ML-DFT-r2SCAN gives K₂WV₂O₈ (#147) an electron DOS mass mde of 8.6 m₀. ML-r2SCAN+rVV10 gives W2PtSe2S4 (P-6m2) an electron DOS mass mde of 1.76 m₀.